Estimates, from a fitted model

The ML-estimated band gap E_g shown by SnP2 is 1.8 eV. Ba0.85Ir4As9.6In2.4 has an ML-estimated Debye characteristic temperature of approximately 261 kelvin. Short answer: ML-estimated band gap energy of As1 Br1 S4 Zn3 is 2.73 eV. The ML-estimated Poisson's ratio of Cl1 Mo1 W1 has a value of 0.20. So the ML-estimated fusion temperature of Ca1 Cl3 Na1 is 693 K.